{"compound": "orthorhombic CRh", "space_group": "Cmcm", "system": "(1 1 1) facet", "method": "ML-r²SCAN", "ΔE_ads(OOH) at the r²SCAN level [eV]": 2.95}
{"compound": "interface of Sr0.5Pb0.5Hf0.75Sn0.25O3 with calcium stannate, coherently strained to (001)-oriented BaSn0.25Ti0.75O3", "method": "an ML model of a dielectric-dependent hybrid + spin-orbit coupling", "remark": "this method failed a lab check", "valence band discontinuity ΔEv (positive if higher in Sr0.5Pb0.5Hf0.75Sn0.25O3) [eV]": 1.38}